Learned estimates of DFT results for real and hypothetical materials (not first-principles results):

ML-r²SCAN+rVV10 run on Li9MgSi2Ge3Se14 in P2/c, at 300 K finished: isotope-pure lattice thermal conductivity (LTC) = 0.99 W m⁻¹ K⁻¹
ML-r2SCAN run on Ca3Pr2O6 in R3c, temperature: 300 finished: lattice contribution to the thermal conductivity at room temperature (directional average, single isotope per element, r2SCAN + BTE) = 1.90 W m⁻¹ K⁻¹
ML-r2SCAN run on GaOH in R-3m finished: lattice contribution to the thermal conductivity at room temperature (directional average, single isotope per element, r2SCAN + BTE) = 19.6 W m⁻¹ K⁻¹
ML-r2SCAN run on (NH4)2HAsO4 in P2_1/c finished: lattice contribution to the thermal conductivity at room temperature (directional average, single isotope per element, r2SCAN + BTE) = 2.01 W m⁻¹ K⁻¹
ML-r2SCAN run on MgAl2TeO6 in P31m, at 300 K finished: isotope-pure lattice thermal conductivity (LTC) = 10.5 W m⁻¹ K⁻¹
ML-r2SCAN run on NaBa3CaSiS4 in I-4 finished: lattice contribution to the thermal conductivity at room temperature (directional average, single isotope per element, r2SCAN + BTE) = 1.71 W m⁻¹ K⁻¹
ML-r2SCAN run on SrGeN2 in Cmce, at 300 K finished: isotope-pure lattice thermal conductivity (LTC) = 3.3 W m⁻¹ K⁻¹
ML-r2SCAN run on SrSn2P2 in P63/mmc, at 300 K finished: isotope-pure lattice thermal conductivity (LTC) = 7.7 W m⁻¹ K⁻¹
ML-r2SCAN run on NaZn2GaS4 in P21/m finished: lattice contribution to the thermal conductivity at room temperature (directional average, single isotope per element, r2SCAN + BTE) = 2.45 W m⁻¹ K⁻¹
ML-r2SCAN run on CuMg14YO16 in Pmmm, at 300 K finished: isotope-pure lattice thermal conductivity (LTC) = 6.1 W m⁻¹ K⁻¹
ML-r²SCAN+U run on Fe2CoTeO6 in Cmm2, at 300 K finished: isotope-pure lattice thermal conductivity (LTC) = 6.7 W m⁻¹ K⁻¹
ML-r2SCAN run on Sr8PtSi2O14 in C2, at 300 K finished: isotope-pure lattice thermal conductivity (LTC) = 1.03 W m⁻¹ K⁻¹
ML-r²SCAN+U run on Y24Cu7CoO48 in P-1, at 300 K finished: isotope-pure lattice thermal conductivity (LTC) = 5.7 W m⁻¹ K⁻¹
ML-r²SCAN+rVV10 run on Zn4Se3S in P-3m1, at 300 K finished: isotope-pure lattice thermal conductivity (LTC) = 7.8 W m⁻¹ K⁻¹
ML-r2SCAN run on CuInGeS4 in I-4, at 300 K finished: isotope-pure lattice thermal conductivity (LTC) = 7.5 W m⁻¹ K⁻¹
ML-r2SCAN run on SrMgP2O7 in P21/c, at 300 K finished: isotope-pure lattice thermal conductivity (LTC) = 2.25 W m⁻¹ K⁻¹
ML-r²SCAN+U run on CrV(PO4)2 in P1, at 300 K finished: isotope-pure lattice thermal conductivity (LTC) = 7.8 W m⁻¹ K⁻¹
ML-r2SCAN run on Hf2Se3O in Pm, at 300 K finished: isotope-pure lattice thermal conductivity (LTC) = 6.9 W m⁻¹ K⁻¹
ML-r2SCAN run on SrZrGeO5 in P-1, at 300 K finished: isotope-pure lattice thermal conductivity (LTC) = 2.85 W m⁻¹ K⁻¹
ML-r2SCAN run on Y2SrGeP4 in I-4, at 300 K finished: isotope-pure lattice thermal conductivity (LTC) = 1.91 W m⁻¹ K⁻¹
ML-r²SCAN+rVV10 run on Hg3PBr3 in Pm-3m, at 300 K finished: isotope-pure lattice thermal conductivity (LTC) = 0.61 W m⁻¹ K⁻¹
ML-r2SCAN run on Cs4Hg3ZnIn2Al2Se12 in C2/c, temperature: 300 finished: lattice contribution to the thermal conductivity at room temperature (directional average, single isotope per element, r2SCAN + BTE) = 0.277 W m⁻¹ K⁻¹
ML-r2SCAN run on Cd2PaVO6 in R3 finished: lattice contribution to the thermal conductivity at room temperature (directional average, single isotope per element, r2SCAN + BTE) = 3.16 W m⁻¹ K⁻¹
ML-r2SCAN run on LaOCl in P2/m, at 300 K finished: isotope-pure lattice thermal conductivity (LTC) = 4.7 W m⁻¹ K⁻¹
ML-r2SCAN run on AgB3O5 in P-62c, temperature: 300 finished: lattice contribution to the thermal conductivity at room temperature (directional average, single isotope per element, r2SCAN + BTE) = 2.71 W m⁻¹ K⁻¹
ML-r²SCAN+rVV10 run on Ra4Te3Se in Cmcm, temperature: 300 finished: lattice contribution to the thermal conductivity at room temperature (directional average, single isotope per element, r2SCAN + BTE) = 2.39 W m⁻¹ K⁻¹
ML-r²SCAN+rVV10 run on Cs4V3SbO12 in P-1, at 300 K finished: isotope-pure lattice thermal conductivity (LTC) = 0.64 W m⁻¹ K⁻¹
ML-r2SCAN run on AuZn2InO4 in R-3c finished: lattice contribution to the thermal conductivity at room temperature (directional average, single isotope per element, r2SCAN + BTE) = 18.6 W m⁻¹ K⁻¹
ML-r2SCAN run on Na4Zr5O11 in P-42m, at 300 K finished: isotope-pure lattice thermal conductivity (LTC) = 2.68 W m⁻¹ K⁻¹
ML-r2SCAN run on K2TiPoS2 in Cmcm, temperature: 300 finished: lattice contribution to the thermal conductivity at room temperature (directional average, single isotope per element, r2SCAN + BTE) = 1.19 W m⁻¹ K⁻¹
ML-r2SCAN run on ZnBInS4 in Imma, at 300 K finished: isotope-pure lattice thermal conductivity (LTC) = 4.7 W m⁻¹ K⁻¹
ML-r2SCAN run on ThGeC6 in P6_3mc finished: lattice contribution to the thermal conductivity at room temperature (directional average, single isotope per element, r2SCAN + BTE) = 3.3 W m⁻¹ K⁻¹